ML estimates for known or invented materials (not calculations).

We ran ML-r²SCAN on a PdSi gate electrode on amorphous HfSiO4, interfacial oxygen 4.5 nm⁻² (remark: a learned potential made the glass; this method failed a lab check) and found that its effective work function is 4.69 eV.